Output of a DFT surrogate for real and hypothetical materials:

Formula	Symmetry	Method	Density ρ [g cm⁻³]
GaTa$_{4}$Te$_{4}$N$_{4}$	F$\bar{4}$3m	ML-r2SCAN+rVV10	8.63
Ba$_{2}$InB	Amm2	ML-r2SCAN	4.64
ScAlSnF$_{6}$	P3m1	ML-r2SCAN+rVV10	3.86
SrPrCo3	Cmc21	ML-r2SCAN	6.18